CuB2C2 (Pbcn) by ML-r2SCAN+rVV10 → estimated band gap 0.00 eV
SnP2O7 (P63/m), (25-70) surface by ML-r²SCAN → ionization energy 7.93 eV
monolayer antimonene on Ag(110) by ML-r2SCAN+rVV10 → unrelaxed work of separation 0.91 J/m²
ThIr5(0001) deposited on Sc2Si2O7(110) by ML-r2SCAN+rVV10 (remark: this method failed a lab check) → work of separation 1.43 J/m²